According to ML-r2SCAN+rVV10, C₁₆Na₁₇FO₃ (space group P-1, No. 2) has an electron effective mass of 1.05 electron masses.

At the ML-r2SCAN level, Mo₂NaLi₃O₈ (space group P-3m1, No. 164) shows an electron effective mass of 8.9 electron masses.

According to ML-r2SCAN, BaTlLiO₃ (space group P2₁/m, No. 11) has an electron effective mass of 0.44 electron masses.

At the ML-r2SCAN+rVV10 level, B18H12ClN2O2Rh (space group P-1) shows an electron effective mass of 7.7 electron masses.